Machine-learning estimates, not calculations

We ran ML-estimated HSE06 on Li substituting for Hf directly beside B occupying one Hf site in m-HfO2 and found that its charge-neutral pair binding energy is 1.5 eV. When F substituting for C paired with F replacing a C atom in 4H-SiC is calculated with ML-predicted HSE06 (remark: shallow levels aren't counted), the transition level below conduction band (+2/0) is 0.99 eV. When a complex of substitutional Se on the O site and interstitial H at nearest-neighbour separation in corundum (Al2O3) is calculated with ML-predicted HSE06 (remark: shallow levels aren't counted), the transition level above valence band (+3/+2) is 0.99 eV. We ran estimated HSE06 on the nearest-neighbour pair of Hf on the Ga sublattice and Fe occupying one Ga site in wurtzite GaN (P63mc) and found that its association energy for Fe_Ga(0) + Hf_Ga(+1) → Fe_Ga–Hf_Ga(+1) is 0.09 eV.